We used a machine-learned model to estimate what the named method would give for every value below; these are not calculations or measurements. Some random noise has been added.

If ML-r2SCAN is used for Sn(100) bonded to Mo5Si3(101) (W5Si3 type) with 1.3e15 atoms/cm² of F in between (remark: not checked against measurements), the resulting relaxed work of separation is 0.13 J m⁻².
The predicted relaxed adhesion energy (work per area to split the interface, minimized over which surface keeps the impurity) for Al(111) deposited over an amount of N equivalent to 3/4 ML on Zr-terminated ZrB2(0001) (aluminium diboride type) (remark: not checked against measurements), using ML-r2SCAN, is 3.10 J m⁻².
The separation energy per unit area (after relaxation, impurity kept on the side that minimizes the energy) obtained with ML-r2SCAN+rVV10 for RuAl(110) bonded to TaB(111) (CrB type) with a sheet density of 6.9e14 B atoms per cm² in between (remark: this method has passed no lab check, and failed one on pairs that react) is 4.6 J m⁻².
The ML-r2SCAN prediction for the work of separation after relaxation of the interface between NiAl(110) and Ta-terminated Ta2B(001) (CuAl2 type) containing Cl at a dose of 1.3e15 cm^-2 (remark: not checked against measurements) is 0.88 J m⁻².
The entry for Cu(001)/C-terminated WC(0001) (tungsten carbide type) with 2.0 atoms/nm² of S between film and substrate (remark: not checked against measurements) records the ML-r2SCAN impurity-modified work of separation as about 3.22 J m⁻².
System: NiAl(110) on N-terminated TaN(10-12) (tungsten carbide structure) with Cl at 7.3 atoms per nm² trapped beneath the film (remark: this method has passed no lab check, and failed one on pairs that react); functional: ML-r2SCAN+rVV10; relaxed interfacial work of separation: 0.6 J m⁻².
Our ML-r2SCAN+rVV10 estimate of the separation energy per unit area (after relaxation, impurity kept on the side that minimizes the energy) for the interface between In(101) and CeO2(111) (fluorite type) containing 5.6e14 P atoms per square centimetre (remark: this method failed a lab check: a work of adhesion's change between two substrates) is 0.8 J m⁻².
[ML-r2SCAN] The relaxed film-substrate work of separation for Sb(0001) deposited over an amount of F equivalent to 1.57 ML on GaN(11-20) (wurtzite type) (remark: not checked against measurements) is about 0.6 J m⁻².
Question: For the Bi(0001)/N-terminated TaN(10-12) (tungsten carbide structure) boundary decorated with B at an areal density of 13.6 nm^-2 (remark: this method has passed no lab check, and failed one on pairs that react), what is the relaxed separation work (lower of the values for leaving the impurity on the film or on the substrate) in ML-r2SCAN+rVV10? Answer: 0.28 J m⁻².
Evaluating the relaxed separation work (lower of the values for leaving the impurity on the film or on the substrate) for the Sn(100)/Hf-terminated SrHfO3(101) (orthorhombic perovskite type) stack with O at an areal density of 6.0 nm^-2 between the layers (remark: not checked against measurements) with ML-r2SCAN gives 1.2 J m⁻².
The relaxed separation work (lower of the values for leaving the impurity on the film or on the substrate) that ML-r2SCAN assigns to NiAl(110) in contact with WSi-terminated W5Si3(110) (W5Si3 type) across an interface containing H at a coverage of 0.21 ML (remark: not checked against measurements) is 2.8 J m⁻².
The ML-r2SCAN+rVV10 functional places the work of separation for Co(0001) in contact with TiO2(100) (rutile structure) across an interface containing O at a dose of 2.5e14 cm^-2 (remark: this method failed a lab check: a work of adhesion's change between two substrates) at 1.1 J m⁻².
The ML-r2SCAN+rVV10 number for the relaxed separation work (lower of the values for leaving the impurity on the film or on the substrate) of the Sc(0001)-on-W2C(111) (ζ-Fe2N type) interface carrying 6.8e14 atoms/cm² of B (remark: this method has passed no lab check, and failed one on pairs that react) is 4.0 J m⁻².
In ML-r2SCAN, the work of separation (relaxed separated slabs minus the joined interface, per unit area, with the impurity on its preferred side) associated with the La(111)/Al-terminated Ti3AlC2(0001) (312 MAX type) stack with 3.8 atoms of O per square nanometre between the layers (remark: not checked against measurements) is 1.55 J m⁻².
Applied to Ga(010) on MgF2(110) (rutile type) with 1.3e15 C atoms per square centimetre between them (remark: not checked against measurements), ML-r2SCAN gives the relaxed separation work (lower of the values for leaving the impurity on the film or on the substrate) as about 0.09 J m⁻².
